Machine-learning estimates for possibly hypothetical materials:

formula & space group & functional & remark & result \\
\hline
amorphous SiO2/HfO2 with a dipole layer of Rb oxide (3.6×10¹⁴ cations/cm²) & - & ML-r2SCAN & a learned potential made the glass; this method failed a lab check; the HfO2 is largely crystalline & ΔVth -2.192 V \\
Ga5NbVZn & P4/mbm, no. 127 & ML-r2SCAN & - & shear modulus of elasticity 86 GPa \\
Ti2VCuN & P-3m1 & ML-r2SCAN & - & formation energy -0.81 eV/atom \\
monolayer PdSe2 on Sb(0001) & - & ML-r²SCAN+rVV10 with HSE06 band edges & this method failed a lab check & electron Schottky barrier 0.77 eV \\